1. Cu3TaSeTe3 (R3m): ML-DFT-r2SCAN electronic permittivity 8
2. Sr2PuNb3O11 (Pmm2): ML-DFT-r2SCAN electronic permittivity by r2SCAN 5.4
3. P42/mnm ZnF2(110) on I-42m Ag2BaGeS4(001): ML-r²SCAN+rVV10 with HSE06 band edges valence offset (film less substrate) -4.3 eV
4. amorphous C48Si40N12 at 2.334 g/cm³: ML-r²SCAN+rVV10 (remark: a learned potential made the glass) formation energy 0.2 eV/atom
5. ordered Cs1.5K1.5NpTl2O6 (Amm2): ML-DFT-r2SCAN energy of formation -1.9 eV/atom
6. (011) sodium stannite surface (P-1): ML-r²SCAN+rVV10 surface energy 0.5 J/m2
7. C7H6N6O6 (P-1): ML-r²SCAN+rVV10 mean electron mass 8 m_e
8. Zn7(PO4)2(OH)8 (P21/c): ML-DFT-r2SCAN shear modulus 26 GPa